Q: What does ML-r2SCAN give for amorphous cobalt-yttrium-aluminum (38 at.% Co, 32 at.% Y and 30 at.% Al) (remark: a learned potential made the glass; the modulus is about 15% above a fully relaxed glass's)?
A: The Young's modulus is 78 GPa.

Task: estimate the ML-r2SCAN+rVV10 result for non-crystalline germanium-arsenic-antimony (47 at.% Ge, 22 at.% As and 31 at.% Sb) (remark: a learned potential made the glass).
Answer: Young's modulus 47.6 GPa

Q: What does ML-r2SCAN+rVV10 give for non-crystalline germanium-phosphorus-selenium-sulfur (19 at.% Ge, 15 at.% P, 41 at.% Se and 25 at.% S) (remark: a learned potential made the glass)?
A: The Young's modulus is 14.5 GPa.

Task: estimate the ML-r2SCAN+rVV10 result for amorphous B59La41 oxide (remark: a learned potential made the glass).
Answer: Young's modulus 69 GPa

Task: estimate the ML-r2SCAN+rVV10 result for non-crystalline B-Hf-O (cation ratio B:Hf = 58:42) (remark: a learned potential made the glass).
Answer: Young's modulus 86 GPa

Q: What does ML-r2SCAN+rVV10 give for amorphous B62Ba25Ge13 oxide (remark: a learned potential made the glass)?
A: The Young's modulus is 42.8 GPa.

Q: What does ML-r2SCAN+rVV10 give for non-crystalline Si₃₀.₉Ga₄.₂O₅₈.₄N₆.₅ (remark: a learned potential made the glass)?
A: The Young's modulus is 79 GPa.

Q: What does ML-r2SCAN+rVV10 give for non-crystalline titanium-tellurium-selenium-sulfur (12 at.% Ti, 50 at.% Te, 3 at.% Se and 35 at.% S) (remark: a learned potential made the glass)?
A: The Young's modulus is 21.8 GPa.

Q: What does ML-r2SCAN+rVV10 give for non-crystalline Sn-Lu-Zn-In-O (cation ratio Sn:Lu:Zn:In = 30:28:26:16) (remark: a learned potential made the glass)?
A: The Young's modulus is 114 GPa.

Q: What does ML-r2SCAN give for amorphous nickel-barium (66 at.% Ni and 34 at.% Ba) (remark: a learned potential made the glass; the modulus is about 15% above a fully relaxed glass's)?
A: The Young's modulus is 31.6 GPa.

Task: estimate the ML-r2SCAN+rVV10 result for amorphous Ta38Nb36Si26 oxide (remark: a learned potential made the glass).
Answer: Young's modulus 71 GPa

Task: estimate the ML-r2SCAN+rVV10 result for amorphous Hf53Al31Sb16 oxide (remark: a learned potential made the glass).
Answer: Young's modulus 143 GPa

Q: What does ML-r2SCAN+rVV10 give for non-crystalline gallium-selenium (14 at.% Ga and 86 at.% Se) (remark: a learned potential made the glass)?
A: The Young's modulus is 16.0 GPa.

Q: What does ML-r2SCAN+rVV10 give for amorphous Al63Si23Ge14 oxide (remark: a learned potential made the glass)?
A: The Young's modulus is 116 GPa.

Q: What does ML-r2SCAN+rVV10 give for non-crystalline aluminum-carbon-nitrogen-hydrogen (5 at.% Al, 67 at.% C, 7 at.% N and 21 at.% H, density 2.591 g/cm³) (remark: a learned potential made the glass)?
A: The Young's modulus is 353 GPa.

Q: What does ML-r2SCAN+rVV10 give for non-crystalline indium-selenium-sulfur (27 at.% In, 61 at.% Se and 12 at.% S) (remark: a learned potential made the glass)?
A: The Young's modulus is 26.1 GPa.

Q: What does ML-r2SCAN+rVV10 give for amorphous Zn56Al22Sr17Sb5 oxide (remark: a learned potential made the glass)?
A: The Young's modulus is 86 GPa.

Task: estimate the ML-r2SCAN+rVV10 result for non-crystalline Ge-doped Nb₂O₅ (19 cation % Ge) (remark: a learned potential made the glass).
Answer: Young's modulus 62 GPa

Q: What does ML-r2SCAN give for amorphous iron-molybdenum-boron (75 at.% Fe, 7 at.% Mo and 18 at.% B) (remark: a learned potential made the glass; the modulus is about 15% above a fully relaxed glass's)?
A: The Young's modulus is 170 GPa.

Task: estimate the ML-r2SCAN result for non-crystalline tantalum-silicon-boron (59 at.% Ta, 11 at.% Si and 30 at.% B) (remark: a learned potential made the glass; the modulus is about 15% above a fully relaxed glass's).
Answer: Young's modulus 246 GPa

Q: What does ML-r2SCAN+rVV10 give for amorphous Si71Al29 oxynitride with 50% N (remark: a learned potential made the glass)?
A: The Young's modulus is 174 GPa.

Q: What does ML-r2SCAN+rVV10 give for non-crystalline Hf₃₁.₄B₄.₃O₅₄.₇N₉.₇ (remark: a learned potential made the glass)?
A: The Young's modulus is 149 GPa.

Task: estimate the ML-r2SCAN result for amorphous iron-lanthanum-scandium-phosphorus (66 at.% Fe, 9 at.% La, 7 at.% Sc and 18 at.% P) (remark: a learned potential made the glass; the modulus is about 15% above a fully relaxed glass's).
Answer: Young's modulus 104 GPa

Task: estimate the ML-r2SCAN+rVV10 result for non-crystalline La/Ti-doped Ga₂O₃ (11 cation % La and 10 cation % Ti) (remark: a learned potential made the glass).
Answer: Young's modulus 107 GPa

Q: What does ML-r2SCAN+rVV10 give for non-crystalline Al-Hf-Nb-O (cation ratio Al:Hf:Nb = 50:44:6) (remark: a learned potential made the glass)?
A: The Young's modulus is 150 GPa.

Task: estimate the ML-r2SCAN+rVV10 result for non-crystalline gallium-tin-tellurium (25 at.% Ga, 5 at.% Sn and 70 at.% Te) (remark: a learned potential made the glass).
Answer: Young's modulus 24.3 GPa

Q: What does ML-r2SCAN+rVV10 give for non-crystalline germanium-antimony-sulfur (36 at.% Ge, 16 at.% Sb and 48 at.% S) (remark: a learned potential made the glass)?
A: The Young's modulus is 30.5 GPa.

Q: What does ML-r2SCAN+rVV10 give for non-crystalline Te-Sr-O (cation ratio Te:Sr = 69:31) (remark: a learned potential made the glass)?
A: The Young's modulus is 38.8 GPa.

Q: What does ML-r2SCAN+rVV10 give for amorphous Si44Bi23Se33 (remark: a learned potential made the glass)?
A: The Young's modulus is 35.9 GPa.

Task: estimate the ML-r2SCAN+rVV10 result for non-crystalline Ba-Al-O (cation ratio Ba:Al = 65:35) (remark: a learned potential made the glass).
Answer: Young's modulus 51.4 GPa

Q: What does ML-r2SCAN+rVV10 give for amorphous C36B30H15N19 at 2.426 g/cm³ (remark: a learned potential made the glass)?
A: The Young's modulus is 279 GPa.

Q: What does ML-r2SCAN+rVV10 give for non-crystalline Si₃₅.₁Te₁.₁O₄₆.₆N₁₇.₂ (remark: a learned potential made the glass)?
A: The Young's modulus is 107 GPa.